Approximate values from a learned model for known or invented materials (not calculations)

compound & symmetry & case & theory & result \\
\hline
cubic NaF(100) on top of half-Heusler YPtSb(110) & - & - & ML-r²SCAN+rVV10 with HSE06 band edges & conduction offset (film less substrate) 1.43 eV \\
Ca-Rh-In compound Ca$_3$Rh$_7$In$_2$ & R$\bar{3}$m & - & ML-r2SCAN & resistivity times mean free path along best axis 17.3 ×10⁻¹⁶ Ω m² \\
ScNiSi (scandium nickel silicide) & P$\bar{6}$2m & - & ML-r2SCAN & mean phonon frequency 229 cm-1 \\
YMg14Cu & P-6m2 & - & ML-r2SCAN & interband ε2 (1.25 eV) 43.6 \\
Fr$_2$PbBrCl$_3$ & I4mm & - & ML-r²SCAN+rVV10 & cohesive energy with spin-orbit coupling 3.02 eV/atom \\
NdW$_2$B$_6$ (neodymium tungsten boride) & Immm & - & ML-r2SCAN & Young's modulus 436 GPa \\
BaAgTeF & P4/nmm & (100) surface & ML-r2SCAN & filled surface states above valence top 0.305 eV \\
Ca2ZnPt3 & P31m & - & ML-r2SCAN & least unscreened plasma energy over polarisations 3.74 eV \\